Within ML-r²SCAN+rVV10, Ag and Cd on each other's sites in AgCd2GaTe4 [I-42m] (charge: 0) is found to have a site-exchange energy for two neighboring atoms of 0.18 eV.
Within ML-r2SCAN, the P–O exchange defect in V4P3O [#221] (charge: 0) is found to have a site-exchange energy for two neighboring atoms of 2.67 eV.
Fe and Ca on each other's sites in CaFe12O19 [P63/mmc] (charge: 0) was studied in ML-r²SCAN+U, where its site-exchange energy for two neighboring atoms equals 2.89 eV.
Within ML-r2SCAN, the H–C exchange defect in C30H30Gd2N2O16 [#2] (charge: 0) is found to have a site-exchange energy for two neighboring atoms of 0.98 eV.
The Al–Co exchange defect in τ-Co20Al3B6 (charge: 0) was studied in ML-r2SCAN, where its site-exchange energy for two neighboring atoms equals 0.20 eV.
Rh and Sn on each other's sites in Rh3Sn2 [Pnma] (charge: 0) was studied in ML-r2SCAN, where its site-exchange energy for two neighboring atoms equals 2.22 eV.
N and Al on each other's sites in LaAl2N3 [P63] (charge: 0) was studied in ML-r2SCAN, where its site-exchange energy for two neighboring atoms equals 8.90 eV.
B and Y on each other's sites in Rb2Y3BO4N2 [P63/mmc] (charge: 0) was studied in ML-r2SCAN, where its site-exchange energy for two neighboring atoms equals 5.40 eV.
Within ML-r2SCAN, the B–Ni exchange defect in Ni20RuB14 [#225] (charge: 0) is found to have a site-exchange energy for two neighboring atoms of 2.19 eV.
Within ML-r2SCAN, the Al–Cu exchange defect in Cu6AlSi [#25] (charge: 0) is found to have a site-exchange energy for two neighboring atoms of 0.15 eV.
Within ML-r2SCAN, the Sn–Ge exchange defect in Sn5Ge4 [#164] (charge: 0) is found to have a site-exchange energy for two neighboring atoms of -0.01 eV.
Sr and Be on each other's sites in Sr23BeHf4O32 [Cm] (charge: 0) was studied in ML-r2SCAN, where its site-exchange energy for two neighboring atoms equals 1.47 eV.
The Al–Y exchange defect in YAl7N8 [#8] (charge: 0) was studied in ML-r2SCAN, where its site-exchange energy for two neighboring atoms equals -1.14 eV.
Nb and Se on each other's sites in Nb2VSe2S4 [P3m1] (charge: 0) was studied in ML-r²SCAN+rVV10, where its site-exchange energy for two neighboring atoms equals 3.46 eV.
Within ML-r²SCAN+U, the Mn–Ca exchange defect in Ca2MnO4 [#139] (charge: 0) is found to have a site-exchange energy for two neighboring atoms of 5.53 eV.
Within ML-r2SCAN, Sn and Gd on each other's sites in Gd3Sn [Pm-3m] (charge: 0) is found to have a site-exchange energy for two neighboring atoms of 2.41 eV.
Within ML-r²SCAN+U, the Cl–H exchange defect in H27C24N4ClO13 [#2] (charge: 0) is found to have a site-exchange energy for two neighboring atoms of 1.59 eV.
Within ML-r2SCAN, the Pr–Ga exchange defect in Pr3Ga [#82] (charge: 0) is found to have a site-exchange energy for two neighboring atoms of 1.84 eV.
The As–Lu exchange defect in LuMn3AsSe7 [#187] (charge: 0) was studied in ML-r²SCAN+rVV10, where its site-exchange energy for two neighboring atoms equals 0.66 eV.
The K–Sb exchange defect in KSb(PO4)2 [#148] (charge: 0) was studied in ML-r2SCAN, where its site-exchange energy for two neighboring atoms equals 6.94 eV.
As and Sb on each other's sites in Lu4SbAs3 [P-43m] (charge: 0) was studied in ML-r²SCAN+rVV10, where its site-exchange energy for two neighboring atoms equals -0.07 eV.
The Y–Te exchange defect in LaY5Te6 [#12] (charge: 0) was studied in ML-r2SCAN, where its site-exchange energy for two neighboring atoms equals 5.38 eV.
The Ca–Mn exchange defect in CaMnO3 [#62] (charge: 0) was studied in ML-r2SCAN, where its site-exchange energy for two neighboring atoms equals 4.13 eV.
Within ML-r2SCAN, the Ni–K exchange defect in HfNi2K2 [#139] (charge: 0) is found to have a site-exchange energy for two neighboring atoms of 2.68 eV.
The Pt–Sr exchange defect in Sr2Pt5Si3 [#72] (charge: 0) was studied in ML-r2SCAN, where its site-exchange energy for two neighboring atoms equals 3.57 eV.
Te and Pd on each other's sites in Pd5Te2 [C2/m] (charge: 0) was studied in ML-r2SCAN, where its site-exchange energy for two neighboring atoms equals 1.98 eV.
The In–Ti exchange defect in Ti2In [#194] (charge: 0) was studied in ML-r2SCAN, where its site-exchange energy for two neighboring atoms equals 1.31 eV.
The Ba–N exchange defect in Ba2TaNbO5N [#129] (charge: 0) was studied in ML-r2SCAN, where its site-exchange energy for two neighboring atoms equals 9.35 eV.
The Sn–S exchange defect in CuMgSnS4 [#74] (charge: 0) was studied in ML-r²SCAN+rVV10, where its site-exchange energy for two neighboring atoms equals 2.92 eV.
The Pt–In exchange defect in Zr2Pt2InSb [#115] (charge: 0) was studied in ML-r²SCAN+rVV10, where its site-exchange energy for two neighboring atoms equals 3.85 eV.
The Al–Pt exchange defect in Pt2Al [#156] (charge: 0) was studied in ML-r2SCAN, where its site-exchange energy for two neighboring atoms equals 1.69 eV.
Within ML-r²SCAN+rVV10, the La–Te exchange defect in La(TeO3)Cl [#14] (charge: 0) is found to have a site-exchange energy for two neighboring atoms of 2.65 eV.